Estimated by a model fitted to DFT

hexagonal GaN, (Al_Ga–Ta_Ga) defect complex by estimated hybrid DFT (HSE06) (remark: shallow levels aren't counted) => (0/1+) CTL above the VBM 2.98 eV
ferroelectric orthorhombic HfO2, (P_Hf–Co_i) defect complex by ML-hybrid DFT (HSE06) (remark: shallow levels aren't counted) => (4-/3-) CTL above the VBM 5.42 eV